Estimates, from a fitted model

# ML-estimated a lattice parameter [Å]; ML-estimated volume per atom [Å³]
ZrSbPt (I4/mmm) | 5.500 19.44
Tl2Re7Cl18 (R-3) | 10.73 25.6
PrAl0.89Ga3.11 (I4/mmm) | 4.379 19.82
DyAlRe (P6_3mc) | 6.73 19.23
Na6CdS4 (P6_3mc) | 8.75 23.2
Sn3.5Ge0.5P2.65 (R-3m) | 6.64 23.8
CeIr9Ge4 (I4/mcm) | 7.71 15.44
GaNdRh4 (P6/mmm) | 5.278 16.75
HfNi4Ga (P6/mmm) | 6.299 12.79
LuTa4In (F-43m) | 7.96 19.90
Hf5ZnSb2 (I4/mcm) | 8.74 20.7
Ba2Nd2CoW2O12 (R-3m) | 5.043 13.29
Zr4WBi2 (I4/mcm) | 10.60 22.5
Ca2GeB2O7 (P-421m) | 6.93 10.55
Ca1.5La2.5Bi3 (I-43d) | 8.79 33.1
Ti0.71Zr0.29 (P6/mmm) | 5.331 19.14
Eu2W0.16Ir1.84O7 (Fd-3m) | 9.88 12.38
Si0.99Sn0.01 (Fd-3m) | 6.162 20.3
Lu2Zr2O7 (Fd-3m) | 9.98 12.81
Ga2NiTe4 (Fd-3m) | 8.22 27.1
Nb0.98Ti0.02FeSb (F-43m) | 6.032 17.36
LuTiAs (P-62m) | 4.517 19.30
Ge0.965Al0.0398Ga0.0012O2H0.017 (P4_2/mnm) | 4.411 9.28
K2SrAs4O12 (P4/nbm) | 9.33 15.74
Fe2Ge4Pb3O14 (P321) | 8.79 13.84
CaNaP (P6_3/mmc) | 6.54 23.2
MgSi2Li (Fm-3m) | 7.26 17.77
NaZn4P3 (R-3m) | 3.981 18.88
Li2SiF6 (Fm-3m) | 6.50 9.92
Sn13Ir3 (R-3c) | 7.20 22.8
Ta4Fe4Si7 (I4/mmm) | 7.07 13.16
CeGa2Ru2B (P4/mmm) | 4.231 15.94